MgPbRb2O4 (#82) was studied in ML-r2SCAN, where its mean electron mass equals 0.51 electron masses.
Within ML-r2SCAN, Al2Ti2O5S2 (I4/mmm) is found to have a mean electron mass of 0.92 electron masses.
NdKGeTe2Se (#160) was studied in ML-r²SCAN+rVV10, where its mean electron mass equals 0.39 electron masses.
Within ML-r2SCAN, La3Ga2AlO9 (P-3m1) is found to have a mean electron mass of 0.61 electron masses.
BiUS4 (#12) was studied in ML-r²SCAN+rVV10, where its mean electron mass equals 7.4 electron masses.
TlAgCoCl4 (I-4) was studied in ML-r²SCAN+U+rVV10, where its mean electron mass equals 24.6 electron masses.
Within ML-r²SCAN+U+rVV10, C4H14N2O10Mo2V (#2) is found to have a mean electron mass of 18.0 electron masses.
SrLuOF3 (P21/c) was studied in ML-r2SCAN, where its mean electron mass equals 0.52 electron masses.
Within ML-r²SCAN+U, CuAs2F12 (#2) is found to have a mean electron mass of 24.7 electron masses.
MgZn4S5 (P3m1) was studied in ML-r2SCAN, where its mean electron mass equals 0.227 electron masses.
KGeNbO5 (#34) was studied in ML-r2SCAN, where its mean electron mass equals 1.67 electron masses.
Within ML-r2SCAN, MgCd(NO2)4·2H2O (C2/c) is found to have a mean electron mass of 13.0 electron masses.
Within ML-r2SCAN, HfTe7Se8O32 (#1) is found to have a mean electron mass of 2.75 electron masses.
Ag2Tl6Na3CsCl24 (#82) was studied in ML-r²SCAN+rVV10, where its mean electron mass equals 0.58 electron masses.
CrNaCs2I6 (#12) was studied in ML-r²SCAN+U+rVV10, where its mean electron mass equals 3.0 electron masses.
Ga4O5F2 (#198) was studied in ML-r2SCAN, where its mean electron mass equals 0.32 electron masses.
Within ML-r2SCAN, Cd2Nb2O7 (Fd-3m) is found to have a mean electron mass of 0.43 electron masses.
Within ML-r2SCAN, CsSbO5H4 (#2) is found to have a mean electron mass of 0.51 electron masses.
Within ML-r²SCAN+U, TiAlFeO5 (#8) is found to have a mean electron mass of 8.6 electron masses.
6H-perovskite Ru2ErBa3O9 was studied in ML-r2SCAN, where its mean electron mass equals 7.3 electron masses.
ScInRb2O4 (#154) was studied in ML-r2SCAN, where its mean electron mass equals 0.50 electron masses.
Ca2Sb3AsO12 (#194) was studied in ML-r²SCAN, without spin-orbit coupling, over all directions, where its mean electron mass equals 0.43 electron masses.
HgAg4GeCl8 (#35) was studied in ML-r²SCAN+rVV10, where its mean electron mass equals 0.76 electron masses.
Within ML-r2SCAN, Ag6Sc2Sb2S9 (#63) is found to have a mean electron mass of 0.63 electron masses.
Within ML-r²SCAN+rVV10, C14H6Br4F4I2N6 (P-1) is found to have a mean electron mass of 5.2 electron masses.
Lu4Sc2O9 (#165) was studied in ML-HSE06 with spin-orbit coupling where it matters, over all directions, where its mean electron mass equals 0.82 electron masses.
BeOsKH7 (#4) was studied in ML-r2SCAN, where its mean electron mass equals 1.42 electron masses.
Within ML-r2SCAN, Mo3Pr2O12 (#15) is found to have a mean electron mass of 3.8 electron masses.
DyZn2SbO6 (#225) was studied in ML-r²SCAN, without spin-orbit coupling, over all directions, where its mean electron mass equals 0.29 electron masses.
Within ML-r²SCAN+rVV10, Rb2RuBrF5 (I4mm) is found to have a mean electron mass of 34 electron masses.
Within ML-r²SCAN+rVV10, Lu2SnO4 (P2/c) is found to have a mean electron mass of 0.76 electron masses.
Na3CeY2S6 (C2/m) was studied in ML-r2SCAN, where its mean electron mass equals 0.88 electron masses.